Approximate values: calculated results with some random noise added.

Density functional theory with approximate HSE06 hybrid DFT puts the pairing energy (P_{Se}^{0} + Ta_{W}^{-1} ⇌ (P_{Se}–Ta_{W})^{-1}, isolated defects minus complex) for the Ta_{W}-P_{Se} associate in 2H-WSe2 (P63/mmc, no. 194) at 0.25 eV.
The pairing energy (H_{i}^{-1} + H_{i}^{+1} ⇌ (H_{i}–H_{i})^{0}, isolated defects minus complex) for the H_{i}-H_{i} associate in wurtzite BeO (P63mc, no. 186), according to approximate r2SCAN meta-GGA, is about 2.22 eV.
At the approximate HSE06 hybrid DFT level, the pairing energy (O_{P}^{-1} + S_{P}^{+1} ⇌ (O_{P}–S_{P})^{0}, isolated defects minus complex) for O on P's site next to S on P's site in zinc-blende GaP (F-43m) (remark: the host may rearrange around O_P–S_P(0)) is about 1.07 eV.
The approximate r2SCAN meta-GGA prediction for the pairing energy (B_{Si}^{-1} + Ti_{Hf}^{-1} ⇌ (B_{Si}–Ti_{Hf})^{-2}, isolated defects minus complex) of the Ti_{Hf}-B_{Si} associate in hafnon (HfSiO4) is about -0.60 eV.
The approximate HSE06 hybrid DFT pairing energy (E_F at the VBM, isolated defects minus complex) for the v_{W}-N_{Se} associate in 2H-WSe2 (remark: N_Se–v_W(0) is lower with its parts further apart) is 0.1 eV.
Based on approximate PBE0, the pairing energy (C_{O}^{+6} + Sn_{In}^{+1} ⇌ (C_{O}–Sn_{In})^{+7}, isolated defects minus complex) for the Sn_{In}-C_{O} associate in c-In2O3 (remark: C_O–Sn_In(+7) has rearranged away from the named sites; C_O–Sn_In(+7) may not be converged; C_O(+6) may not be converged) is estimated at -2.45 eV.
Turning to the H_{i}-In_{Si} associate in Si, the approximate HSE06 hybrid DFT pairing energy (E_F at the VBM, isolated defects minus complex) amounts to about 0.85 eV.
The predicted pairing energy (P_{Si}^{+1} + P_{Si}^{+1} + 2 e⁻ ⇌ (P_{Si}–P_{Si})^{0}, isolated defects minus complex) for the P_{Si}-P_{Si} associate in Si, using approximate HSE06 hybrid DFT, is about 0.69 eV.
Question: For a vacancy of O next to a vacancy of Si in ZrSiO4 (I41/amd) (remark: v_O–v_Si can rearrange into a lower defect; v_Si can rearrange into a lower defect), what is the pairing energy (v_{O}^{+2} + v_{Si}^{-4} ⇌ (v_{O}–v_{Si})^{-2}, isolated defects minus complex) in approximate r2SCAN meta-GGA? Answer: about 5.69 eV.
Question: For the K_{i}-Al_{Si} associate in α-quartz SiO2 (remark: the host may rearrange around Al_Si–K_i(-2); some electrons of Al_Si–K_i(-2) may be the host's own; the host may rearrange around K_i(-1)), what is the pairing energy (Al_{Si}^{-1} + K_{i}^{-1} ⇌ (Al_{Si}–K_{i})^{-2}, isolated defects minus complex) in approximate HSE06 hybrid DFT? Answer: -0.21 eV.
Checked the approximate HSE06 hybrid DFT pairing energy (E_F at the VBM, isolated defects minus complex) for the C_{i}-Au_{Si} associate in Si (remark: Au_Si–C_i(+1) can rearrange into a lower defect; Au_Si–C_i can rearrange into a lower defect) and got about 0.87 eV.
The predicted pairing energy (Sr_{Zr}^{0} + Y_{Zr}^{0} ⇌ (Sr_{Zr}–Y_{Zr})^{0}, isolated defects minus complex) for Sr on Zr's site next to Y on Zr's site in monoclinic ZrO2 (P21/c) (remark: the host may rearrange around Sr_Zr–Y_Zr(0); the host may rearrange around Sr_Zr(0)), using approximate HSE06 hybrid DFT, is about 0.67 eV.
When the v_{Sr}-v_{Sr} associate in tetragonal SrTiO3 (remark: sensitive to the host's soft mode; the perfect host can distort, which the reference lacks; v_Sr–v_Sr(-4) may not be converged) is treated with approximate r2SCAN meta-GGA, the pairing energy (v_{Sr}^{-2} + v_{Sr}^{-2} ⇌ (v_{Sr}–v_{Sr})^{-4}, isolated defects minus complex) is about -0.21 eV.
The value we adopt for the approximate HSE06 hybrid DFT pairing energy (Fermi level at the host's own trapped hole's level, isolated defects minus complex) of the N_{O}-Al_{Hf} associate in HfZrO4 (hafnium zirconium oxide) (Pc, no. 7, ordered alloy) (remark: the host may rearrange around Al_Hf–N_O(+6); Al_Hf–N_O(+6) may not be converged; the host may rearrange around Al_Hf(+1); the host may rearrange around N_O(+7); N_O(+7) may not be converged) is about 2.97 eV.
Within the approximate PBE0 approximation, the pairing energy (Al_{Si}^{0} + Al_{Si}^{0} ⇌ (Al_{Si}–Al_{Si})^{0}, isolated defects minus complex) for the Al_{Si}-Al_{Si} associate in HfSiO4 (I41/amd, no. 141) takes the value 1.0 eV.
At the approximate PBE0 level, the pairing energy (N_{O}^{+4} + Si_{Al}^{+1} ⇌ (N_{O}–Si_{Al})^{+5}, isolated defects minus complex) for the Si_{Al}-N_{O} associate in rhombohedral LaAlO3 (remark: N_O–Si_Al(+5) may not be converged) is 0.0 eV.
Result for the Si_{Hf}-S_{O} associate in monoclinic HfO2 (P21/c, no. 14) (remark: the host may rearrange around S_O–Si_Hf(+8); S_O–Si_Hf(+8) may not be converged; S_O(+8) may not be converged; a level of S_O–Si_Hf may be missing), approximate HSE06 hybrid DFT level, pairing energy (Fermi level at the host's own trapped hole's level, isolated defects minus complex): 3.24 eV.
What does approximate PBE0 give for the pairing energy (Sr_{La}^{-1} + v_{La}^{-3} ⇌ (Sr_{La}–v_{La})^{-4}, isolated defects minus complex) of the v_{La}-Sr_{La} associate in A-type La2O3? about -0.3 eV.
